ML-r2SCAN gives Cr2NiFeO (P4/mmm) an ωp of 3.07 eV.